Estimated by a model fitted to DFT

At the ML-HSE06 level, the P-on-Si substitution with the Cl-on-O substitution as its nearest neighbour in Si2N2O in Cmc21 shows a binding energy for E_F pinned at the valence band's top of -0.74 eV.

At the ML-estimated HSE06 level, the Ga_Hf-Lu_Hf complex in HfZrO4 in Pc (an ordered alloy) shows a neutral complex dissociation energy of 0.88 eV.

According to estimated HSE06, Sn on Hf's site next to interstitial K in ferroelectric orthorhombic HfO2 has a neutral-state association energy of 1.3 eV.

At the ML-estimated HSE06 level, a nearest-neighbor pair of a Hf_Zn substitution and iron substituting for zinc in zinc-blende ZnSe shows a pair binding energy (Fe_Zn(0) + Hf_Zn(+2) → Fe_Zn–Hf_Zn(+2)) of 0.19 eV.

At the ML-predicted HSE06 level, Y occupying one Ce site adjacent to Li substituting for Ce in ceria (CeO2) in Fm-3m shows a binding energy for all-neutral constituents of 1.01 eV.

At the ML-predicted HSE06 level, a nearest-neighbor pair of Re substituting for Zr and Ga at an O site in monoclinic ZrO2 shows a binding energy in the neutral charge state of 2.2 eV.

According to ML-estimated HSE06, the Ga_Zn-Cr_i pair in InGaZnO4 in P2/m (an ordered alloy) has an energy released by the reaction Ga_Zn(+1) + Cr_i(0) → Ga_Zn–Cr_i(+1) of 0.22 eV.

At the ML-predicted HSE06 level, the first-neighbour pair formed by the Ag-on-Ge substitution and the In_Ge substitutional defect in germanium shows a binding energy of the neutral pair of 0.79 eV.

According to surrogate HSE06, a nearest-neighbor pair of a zirconium atom occupying a gallium site and substitutional zirconium on the gallium sublattice in monoclinic Ga2O3 has a binding energy (positive if they attract) (Zr_Ga(+1) + Zr_Ga(+1) → Zr_Ga–Zr_Ga(+2)) of -0.31 eV.

According to surrogate HSE06, a single Ga atom replacing Sb immediately neighbouring an interstitial C atom in zinc-blende GaSb in F-43m has an energy released by the reaction Ga_Sb(0) + C_i(0) → Ga_Sb–C_i(0) of 1.77 eV.

According to ML-estimated HSE06, the Zr-on-W substitution as a nearest neighbour of a single O atom replacing S in 2H-WS2 has an equilibrium binding energy at the valence band's top of 0.62 eV.

According to ML-predicted HSE06, a single Ga atom replacing C with Be at an interstitial site as its nearest neighbour in diamond (C) has an association energy for Ga_C(0) + Be_i(+1) → Ga_C–Be_i(+1) of 1.4 eV.

At the ML-estimated HSE06 level, titanium on the indium site paired with an extra, interstitial iron atom in bixbyite In2O3 in Ia-3 shows a neutral binding energy of 0.15 eV.

At the estimated HSE06 level, Cu replacing a Si atom next to an extra, interstitial Mn atom in SiGe, ordered as zinc blende (the real alloy is random) shows an energy lowering upon pairing, Cu_Si(-1) + Mn_i(+2) → Cu_Si–Mn_i(+1) of 1.47 eV.

According to ML-estimated HSE06, Na on the Cu site paired with a Si_O substitution in cuprite Cu2O has a binding energy (Fermi level at the valence band's top) of 0.03 eV.

According to ML-HSE06, the Be_Si-Sc_Si complex in β-Si3N4 has a binding energy with pair and constituents neutral of 1.25 eV.

At the surrogate hybrid DFT (HSE06) level, the complex formed by vanadium at an interstitial site and C at an interstitial site in gallium mononitride (GaN) shows a complex binding energy (isolated defects minus complex) for (C$_{\mathrm{i}}$–vanadium$_{\mathrm{i}}$)$^{+1}$ from C$_{\mathrm{i}}^{0}$ + vanadium$_{\mathrm{i}}^{+1}$ of 2.11 eV.

According to ML-predicted HSE06, a single Ca atom replacing Mo and an interstitial H atom side by side in molybdenite (MoS2) in P63/mmc has an association energy for Ca_Mo(-2) + H_i(+1) → Ca_Mo–H_i(-1) of 1.4 eV.

At the ML-HSE06 level, Cu at an interstitial site paired with Fe on the Al sublattice at nearest-neighbour distance in alpha-Al2O3 in R-3c shows a reaction energy gain for Fe_Al(+1) + Cu_i(+2) → Fe_Al–Cu_i(+3) of -0.15 eV.

According to ML-HSE06, F on O's site next to Fe on Sn's site in α-SnO in P4/nmm has a binding energy of the complex formed via F_O(+1) + Fe_Sn(+1) → F_O–Fe_Sn(+2) of -0.26 eV.

At the ML-estimated HSE06 level, the nearest-neighbour pair of B on the La sublattice and one Re atom in place of a host La atom in rhombohedral LaAlO3 shows a binding energy at E_F = mid-gap of 0.75 eV.

According to ML-predicted HSE06, a Sn atom occupying an In site beside Al in place of one In atom in zinc-blende InP has a fixed-charge binding energy (q = +1) of -0.02 eV.

According to ML-predicted HSE06, a single O interstitial adjacent to a single Ni interstitial in 4H-SiC has a binding energy at E_F = the valence band's top of 0.73 eV.

According to estimated HSE06, the 1NN complex of Ag occupying one Si site with a single C atom replacing Si in silicon has a binding energy evaluated at mid-gap of 0.77 eV.

According to ML-HSE06, Nb on the Ga site next to S in place of one As atom in CuAu-I ordered InGaAs2 in P-4m2 (an ordered alloy) has an energy lowering upon pairing, Nb_Ga(0) + S_As(+1) → Nb_Ga–S_As(+1) of 0.32 eV.

According to ML-estimated HSE06, a nearest-neighbor pair of an As vacancy and a Ga atom occupying an Al site in zinc-blende AlAs has a charge-neutral pair binding energy of 0.55 eV.

At the estimated HSE06 level, the 1NN complex of the V_Ga defect with the Y-on-Ga substitution in zinc-blende GaP shows a binding energy (attraction positive) for Y_Ga(0) + v_Ga(-1) → Y_Ga–v_Ga(-1) of 0.5 eV.

At the estimated HSE06 level, Ca on Zr's site next to a vacancy of Si in ZrSiO4 in I41/amd shows a stabilization energy of the pair in Ca_Zr(-2) + v_Si(-1) → Ca_Zr–v_Si(-3) of -0.11 eV.

At the ML-predicted HSE06 level, a lutetium atom occupying a strontium site next to zinc replacing a strontium atom in antiferrodistortive SrTiO3 shows a binding energy (attraction positive) for Lu_Sr(+1) + Zn_Sr(+1) → Lu_Sr–Zn_Sr(+2) of -0.06 eV.

According to ML-predicted HSE06, the K interstitial directly beside a single B atom replacing Ti in rutile TiO2 in P42/mnm has a binding energy for E_F pinned at mid-gap of 0.48 eV.

According to ML-estimated HSE06, the As_Al-Be_Al complex in wurtzite AlN has a pair binding energy at total charge -1 of 0.23 eV.

At the ML-predicted HSE06 level, Hf on B's site next to Mg on B's site in BN in F-43m shows a binding energy (positive if they attract) (Hf_B(0) + Mg_B(-1) → Hf_B–Mg_B(-1)) of 0.45 eV.